Estimated by a model fitted to DFT

V(110)/corundum-structured Ga2O3(0001) interface; estimated r²SCAN+rVV10 (remark: this method failed a lab check: a work of adhesion's change between two substrates); work of separation W_sep 2.47 J/m²
film of cubic RhSi(110) on fcc Pd(110); estimated r²SCAN+rVV10; work of separation W_sep 4.21 J/m²
film of 1T-PdTe2(0001) on tetragonal MnIr(110); estimated r²SCAN+rVV10; work of separation W_sep 2.39 J/m²
Sc(0001)/ThO2(111) interface; estimated r²SCAN+rVV10 (remark: this method failed a lab check: a work of adhesion's change between two substrates); work of separation W_sep 1.54 J/m²
La(111) on Ta2O5(111) (B-type pentoxide structure); estimated r²SCAN+rVV10 (remark: this method failed a lab check: a work of adhesion's change between two substrates); work of separation W_sep 2.04 J/m²
Fm-3m Co2FeAl(111) on P-3m1 PtTe2(0001); estimated r²SCAN+rVV10; work of separation W_sep 2.61 J/m²
CuZn(110)/MoN(10−11) interface; estimated r²SCAN+rVV10 (remark: this method has passed no lab check, and failed one on pairs that react); work of separation W_sep 2.91 J/m²
film of hexagonal Ru(10-11) on trigonal CaCd2P2(0001); estimated r²SCAN+rVV10 (remark: this method failed a lab check: work of separation); work of separation W_sep 2.58 J/m²
film of cubic Nb3Sn(110) on orthorhombic PbCl2(100); estimated r²SCAN+rVV10 (remark: this method failed a lab check: work of separation); work of separation W_sep 1.9 J/m²
film of trigonal ZrTe2(0001) on hexagonal Ru(0001); estimated r²SCAN+rVV10; work of separation W_sep 1.54 J/m²
film of hexagonal TaB2(10-12) on marcasite-type CuSe2(101); estimated r²SCAN+rVV10; work of separation W_sep 2.89 J/m²
P63/mmc Tm(10-10) on C2/c Cu6Sn5(001); estimated r²SCAN+rVV10; work of separation W_sep 2.93 J/m²
film of hexagonal Ti(10-10) on trigonal Li2CeP2(10-11); estimated r²SCAN+rVV10 (remark: this method failed a lab check: work of separation); work of separation W_sep 2.83 J/m²
film of pyrochlore Lu2Sn2O7(110) on half-Heusler NbFeSb(110); estimated r²SCAN+rVV10; work of separation W_sep 1.55 J/m²
film of α-Al(111) on orthorhombic ZnGeN2(100); estimated r²SCAN+rVV10 (remark: this method failed a lab check: work of separation); work of separation W_sep 2.01 J/m²
P63/mmc Hf(10-10) on P213 FeSi(100); estimated r²SCAN+rVV10 (remark: this method failed a lab check: work of separation); work of separation W_sep 4.44 J/m²
film of L12 VRh3(111) on CsCl-type NdZn(111); estimated r²SCAN+rVV10; work of separation W_sep 3.46 J/m²
film of cubic NbN(100) on cubic Si(100); estimated r²SCAN+rVV10 (remark: this method failed a lab check: work of separation); work of separation W_sep 1.73 J/m²
film of tetragonal CsAgO(110) on monoclinic V2O5(001); estimated r²SCAN+rVV10; work of separation W_sep 0.64 J/m²
film of hcp Os(10-11) on tetragonal NbAs(001); estimated r²SCAN+rVV10; work of separation W_sep 5.69 J/m²
Y(0001)/SrMoO4(001) interface; estimated r²SCAN+rVV10 (remark: this method failed a lab check: a work of adhesion's change between two substrates); work of separation W_sep 2.07 J/m²
film of cubic TiIr3(111) on cubic Laves phase HfMo2(111); estimated r²SCAN+rVV10; work of separation W_sep 5.91 J/m²
film of α-Al(110) on orthorhombic Ca3SiO(001); estimated r²SCAN+rVV10 (remark: this method failed a lab check: work of separation); work of separation W_sep 1.53 J/m²
film of α-Ga(100) on B27-TiB(101); estimated r²SCAN+rVV10; work of separation W_sep 3.61 J/m²
film of hexagonal Zn(10-10) on hexagonal La10Si8O3(10-10); estimated r²SCAN+rVV10; work of separation W_sep 1.78 J/m²
Fm-3m Co2MnGe(100) on Pm-3m Ti3AlC(100); estimated r²SCAN+rVV10; work of separation W_sep 5.81 J/m²
film of orthorhombic NbB(010) on tetragonal Ba2ZrO4(001); estimated r²SCAN+rVV10 (remark: this method failed a lab check: work of separation); work of separation W_sep 1.06 J/m²
film of orthorhombic MoP2(111) on fcc Au(100); estimated r²SCAN+rVV10; work of separation W_sep 2.22 J/m²
film of rhombohedral La4Ti3O12(0001) on tetragonal La2Pd2O5(110); estimated r²SCAN+rVV10; work of separation W_sep 1.73 J/m²
film of cubic YB6(110) on hexagonal InGaO3(11-20); estimated r²SCAN+rVV10 (remark: this method failed a lab check: work of separation); work of separation W_sep 2.47 J/m²
film of orthorhombic ZnSb(010) on rock-salt NiO(100); estimated r²SCAN+rVV10; work of separation W_sep 0.66 J/m²
film of double perovskite Ca3WO6(10-1) on perovskite PrScO3(001); estimated r²SCAN+rVV10; work of separation W_sep 2.75 J/m²